Estimated by a model fitted to DFT

the Ag₂SeO₄(011)/AlAs(110) interface was studied in surrogate r2SCAN+rVV10, where its work of separation per unit area equals 1.72 J/m2.
Within surrogate r2SCAN+rVV10, the AuBr(001)/Sr₃Sn₂O₇(100) interface is found to have a work of separation per unit area of 0.35 J/m2.
R32 Ni3Se2(10-11) on Fm-3m YP(100) was studied in surrogate r2SCAN+rVV10, where its work of separation per unit area equals 1.37 J/m2.
Within surrogate r2SCAN+rVV10, the Pd₂B(010)/TeO₂(101) interface (remark: this method failed a lab check: work of separation) is found to have a work of separation per unit area of 1.39 J/m2.
Within surrogate r2SCAN+rVV10, the TiRu(110)/Pt₂Si(100) interface is found to have a work of separation per unit area of 4.14 J/m2.
the CoSi₂(110)/Te₂O₅(001) interface was studied in surrogate r2SCAN+rVV10 (remark: this method failed a lab check: work of separation), where its work of separation per unit area equals 1.58 J/m2.
the TbHg(111)/Cu₃Ge(100) interface was studied in surrogate r2SCAN+rVV10, where its work of separation per unit area equals 2.21 J/m2.
Within surrogate r2SCAN+rVV10, the Pt₂Ge(10-10)/CoPt(001) interface is found to have a work of separation per unit area of 3.93 J/m2.